Estimates, from a fitted model

Table. ML-estimated bandgap [electron-volts].
AlCsBr3 is 4.20
In3CuAs2Se2 is 0.59
CaEuGeSe4 is 2.07
Na2SeS5O19 is 4.99
Ag7TaHSe5 is 1.16
CaSnK6O6 is 3.56
Cd0.13Hg0.87Te is 0.14
BeSbGaS is 1.70
MnRh2Se4 is 0.71
K0.2Cs0.8Cl is 7.92
CdCu2SiTe4 is 1.43
La2Ge2Se2.1O4.9 is 2.86
Bi2Li2SiS6 is 1.72
SnGa2MgO6 is 4.43
Tl3Nb2S11O (Cc, monoclinic) is 1.74
Zn4TeSe2S is 2.45